Output of a DFT surrogate for known or invented materials (not simulated directly)

P63/mmc Ti(10-10) on P-3m1 SrMg2Bi2(0001) by ML-r2SCAN+rVV10 with HSE06 band edges (remark: this method failed a lab check) => electron Schottky barrier 0.3 eV
RbIO3 [R3m] by ML-HSE06+D3 => estimated Eg 4.0 eV
VPd7 [I4/mmm], (001) surface by ML-r2SCAN => surface energy γ 1.6 J/m²
Fe2VBa3S4O19 [P-1], at a temperature of 300 K by ML-r2SCAN+U => κ_lat without phonon-isotope scattering 1.4 W/(m·K)